# Approximate values from a learned model for known or invented materials (not simulated directly)

| formula | method | remark | result |
|---|---|---|---|
| melt-quenched amorphous 38.3La₂O₃·29.6B₂O₃·26.1SiO₂·6.1Ga₂O₃ | ML-r²SCAN+rVV10 | a learned potential made the glass | modulus of elasticity 72 GPa |
| Cmcm YGe3(001) on F-43m BeSe(110) | ML-r²SCAN+rVV10 | this method failed a lab check | separation work 0.57 J m⁻² |